Neural-network predictions for materials that may not exist:

According to ML-DFT-r2SCAN, magnesium hexafluorostannate (MgSnF6) in Fm-3m has an electron effective mass m* of 0.64 m0.

According to ML-DFT-r2SCAN, BaSrB5H3O11 in C2 has an electron effective mass m* of 0.57 m0.

According to ML-r²SCAN+U, Ba2BiCoO5 in Cmc2_1 has an electron effective mass m* of 21.5 m0.

According to ML-r²SCAN+U, Co2Ti2O5(SO3)2 in P2_1/m has an electron effective mass m* of 9.3 m0.

According to ML-r²SCAN+rVV10, BaRaSrAl2P4 in P1 has an electron effective mass m* of 0.50 m0.

According to ML-r²SCAN+rVV10, Tl2LiAmCl6 in Fm-3m has an electron effective mass m* of 6.5 m0.

According to ML-HSE06 with spin-orbit coupling where it matters, over all directions, MgIn2GeP4 in P-1 has an electron effective mass m* of 0.211 m0.

According to ML-DFT-r2SCAN, CrW2TeO12 in P1 has an electron effective mass m* of 3.6 m0.

At the ML-r²SCAN+U level, Mg2Te3O8 in P63mc shows an electron effective mass m* of 1.69 m0.

According to ML-DFT-r2SCAN, Rb2Sr6Li2PdS4O12 in P-1 has an electron effective mass m* of 5.5 m0.

According to ML-DFT-r2SCAN, NiZrO3 in P4_12_12 has an electron effective mass m* of 6.7 m0.

At the ML-DFT-r2SCAN level, Rb3NaV4Te4O20 in P1 shows an electron effective mass m* of 10.8 m0.

According to ML-DFT-r2SCAN, Ba3BePdO6 in R-3c has an electron effective mass m* of 7.2 m0.

At the ML-r²SCAN+rVV10 level, C10H8NiN10 in P2_1/c shows an electron effective mass m* of 8.0 m0.

At the ML-DFT-r2SCAN level, lithium ytterbium fluoride (LiYbF4) in I4_1/a shows an electron effective mass m* of 48 m0.

At the ML-DFT-r2SCAN level, K4TlY3O8 in R-3m shows an electron effective mass m* of 0.55 m0.

According to ML-DFT-r2SCAN, Zn4In4SnSe10O in P-1 has an electron effective mass m* of 0.32 m0.

According to ML-r²SCAN+rVV10, K2Cd3Te4 in Ibam has an electron effective mass m* of 0.208 m0.

At the ML-r²SCAN+U level, Cs2Cu3VF12 in C2/m shows an electron effective mass m* of 6.7 m0.

At the ML-DFT-r2SCAN level, ZnAl2P2S in Imm2 shows an electron effective mass m* of 0.38 m0.

At the ML-r²SCAN+rVV10 level, NaAlGeSeS2 in P-1 shows an electron effective mass m* of 0.59 m0.

According to ML-r²SCAN+rVV10, ordered Zn0.75Mg0.25Te in P-43m has an electron effective mass m* of 0.145 m0.

According to ML-DFT-r2SCAN, SrSn2O3 in C2/c has an electron effective mass m* of 0.61 m0.

According to ML-r²SCAN+rVV10, Sr6BiSb2As in P2_1/c has an electron effective mass m* of 0.188 m0.

According to ML-r²SCAN+U, MnFeCoF7 in P3 has an electron effective mass m* of 29 m0.

According to ML-r²SCAN+rVV10, Rb4Gd2MgHfO8 in Cmcm has an electron effective mass m* of 0.61 m0.

According to ML-r²SCAN+rVV10, Ba2Ge2Te4S5 in Cm has an electron effective mass m* of 0.43 m0.

At the ML-r²SCAN+rVV10 level, C15H8Cl4N2O in P-1 shows an electron effective mass m* of 6.4 m0.

At the ML-DFT-r2SCAN level, SrPH in P2_1/m shows an electron effective mass m* of 0.42 m0.

At the ML-r²SCAN+rVV10 level, PdSnS3 in C2/m shows an electron effective mass m* of 0.50 m0.

According to ML-r²SCAN+U, Tl2BCrO4 in P2/m has an electron effective mass m* of 0.45 m0.

According to ML-r²SCAN+U+rVV10, CsNaLiFeBr6 in Pnma has an electron effective mass m* of 21.9 m0.